Estimates, from a fitted model

# ML-estimated lattice constant a [Å]
EuCuOS (P4/nmm): 3.76
Pr₇Co₆Sn₂₃ (P3̄m1, no. 164): 5.94
InFeMgO₄ (R3̄m, no. 166): 4.48
Ba₄B₃CN₆ (Im3̄m, no. 229): 9.7
Nb₂As₀.₅₆S₀.₄₄C (P6₃/mmc, no. 194): 3.31
Sc₃AlCd₂ (Fd3̄m, no. 227): 7.0
MgB1.91C0.09 (P6/mmm): 3.14
Mn₄BiNi₃O₁₂ (Im3̄, no. 204): 7.7
Al₂Au₀.₇₅Pt₀.₂₅ (Fm3̄m, no. 225): 6.3
Pb0.36Sr0.475Zr0.64Ti0.525O3 (Pm-3m): 4.01
CdSi₄Ir (I4/mcm, no. 140): 6.7
AgSb(WO₄)₂ (I4₁/a, no. 88): 6.01
Nb2As0.9Se0.1C (P63/mmc): 3.30
BaSrSbS₃F (P4/nmm, no. 129): 5.80
MnFeSi (P-62m): 5.96
MnNi2O4 (Fd-3m): 8.6
Cs₃Li₃Fe₂F₁₂ (Ia3̄d, no. 230): 9.2
Rb₂Zn₂Cu₃F₁₂ (P2₁3, no. 198): 8.5
Nb₂Ba₂O₇ (Fd3̄m, no. 227): 7.3
Y₃InN (Pm3̄m, no. 221): 4.78
CaMn2 (Fd-3m): 7.1
Zr₄Ru₂P (Fd3̄m, no. 227): 11.3
KAg₂PSe₄ (I4̄2m, no. 121): 7.1
P₀.₈As₀.₂ (P6/mmm, no. 191): 4.87
CeRu₃C (Pm3̄m, no. 221): 4.23
Mg2InSbO6 (R3): 5.18
La₃₁Ni₂₀ (I4/mcm, no. 140): 8.6
Mo₀.₂₈Mn₄.₇₂SiB₂ (I4/mcm, no. 140): 5.93
ScGa3(NO3)4 (R32): 9.7
Na₀.₇₀₅CoAg₀.₀₄₅O₂ (P6₃/mmc, no. 194): 3.43
Mn0.3Ni0.7ZrF6 (Fm-3m): 8.9
Sc0.7In0.3N0.87O0.1 (Fm-3m): 4.72